Machine-learning estimates for materials that may not exist (not first-principles results).

[ML-r2SCAN+rVV10 with HSE06 band edges] hexagonal PrBr3(10-10) with a cubic ThN(100) overlayer (remark: this method failed a lab check; 4f levels left out): Ec − EF at the interface = 0.47 eV
[ML-r2SCAN+rVV10 with HSE06 band edges] SnSe(010) (Cmcm) with a hexagonal Mg(0001) overlayer (remark: this method failed a lab check): Ec − EF at the interface = 0.03 eV
[ML-r2SCAN+rVV10 with HSE06 band edges] orthorhombic PbO(100) with a TaN(11-20) (P-62m) overlayer (remark: this method failed a lab check): Ec − EF at the interface = 2.37 eV
[ML-r2SCAN+rVV10 with HSE06 band edges] rhombohedral MoS2(0001) with an orthorhombic YSi(111) overlayer (remark: this method failed a lab check): Ec − EF at the interface = 0.40 eV
[ML-r2SCAN+rVV10 with HSE06 band edges] rhombohedral Sr3P2O8(0001) with a hexagonal NbB2(10-11) overlayer (remark: this method failed a lab check): Ec − EF at the interface = 4.69 eV
[ML-r2SCAN+rVV10 with HSE06 band edges] tetragonal ZnGa2S4(100) with an orthorhombic HfSi(110) overlayer (remark: this method failed a lab check): Ec − EF at the interface = 1.45 eV
[ML-r2SCAN+rVV10 with HSE06 band edges] I4/mmm TaNi2(001) on P-3m1 MgO2H2(0001) (remark: this method failed a lab check): Ec − EF at the interface = 3.53 eV
[ML-r2SCAN+rVV10 with HSE06 band edges] I4/mmm TiH2(101) on Pmc21 AlInN2(010) [wurtzite (10-10)] (remark: this method failed a lab check): Ec − EF at the interface = 0.44 eV
[ML-r2SCAN+rVV10 with HSE06 band edges] hexagonal Na3As(0001) with a hexagonal TaB2(0001) overlayer (remark: this method failed a lab check): Ec − EF at the interface = 0.21 eV
[ML-r2SCAN+rVV10 with HSE06 band edges] rhombohedral CaGa2As2(11-20) with a fcc Pt(111) overlayer (remark: this method failed a lab check): Ec − EF at the interface = 0.78 eV
[ML-r2SCAN+rVV10 with HSE06 band edges] tetragonal Cu2CdGeSe4(001) with a cubic LaTe(100) overlayer (remark: this method failed a lab check): Ec − EF at the interface = 0.16 eV
[ML-r2SCAN+rVV10 with HSE06 band edges] cubic MgSe(100) with a rock-salt TbAs(100) overlayer (remark: this method failed a lab check; 4f levels left out): Ec − EF at the interface = 1.07 eV
[ML-r2SCAN+rVV10 with HSE06 band edges] rhombohedral RbLaO2(10-14) with a cubic ScPd3(110) overlayer (remark: this method failed a lab check): Ec − EF at the interface = 1.37 eV
[ML-r2SCAN+rVV10 with HSE06 band edges] monoclinic Zn2V2O7(110) with a hexagonal Ti(0001) overlayer (remark: this method failed a lab check): Ec − EF at the interface = 0.20 eV
[ML-r2SCAN+rVV10 with HSE06 band edges] half-Heusler YNiSb(110) with a cubic TiC(100) overlayer (remark: this method failed a lab check): Ec − EF at the interface = 0.14 eV
[ML-r2SCAN+rVV10 with HSE06 band edges] cubic C(100) with a fcc Ni(100) overlayer (remark: this method failed a lab check): Ec − EF at the interface = 4.35 eV